Surrogate-model predictions

Within surrogate HSE06, La on Be's site next to a vacancy of Be in wurtzite BeO (remark: shallow levels aren't counted) is found to have a (0/-1) level measured from the valence band maximum of 2.36 eV.
Within ML-HSE06, an extra Co atom between lattice sites next to Si on the Zr sublattice in monoclinic ZrO2 (remark: shallow levels aren't counted) is found to have a transition level for 0/-1 relative to the VBM of 4.52 eV.